Calculated results with some random noise added

[approximate HSE06] wurtzite AlN, Ca-on-Al substitution next to the Al monovacancy (remark: Ca_Al–v_Al(+1) can rearrange into a lower defect; the host may rearrange around Ca_Al–v_Al(+1); the host may rearrange around Ca_Al–v_Al(0); Ca_Al–v_Al can rearrange into a lower defect): +1/0 thermodynamic level (from VBM) = 1.37 eV
[approximate HSE06] Si-I, N on Si's site next to Sn on Si's site: E(+1/0) − E_VBM = 1.03 eV
[approximate HSE06] theta-Al2O3 (C2/m), single O vacancy and the Si-on-Al substitution on neighbouring sites: +1/0 thermodynamic level (from VBM) = 5.35 eV
[approximate HSE06] cubic Sc2O3, Si on Sc's site next to Si on Sc's site: transition level above valence band (+3/+2) = 0.98 eV